Machine-learning estimates, not calculations

According to ML-estimated HSE06, a pair made of a Hf vacancy and a Be dopant on a Hf site in m-hafnium oxide (remark: shallow levels aren't counted) has a (5−/6−) level's depth below the conduction band minimum of 2.84 eV.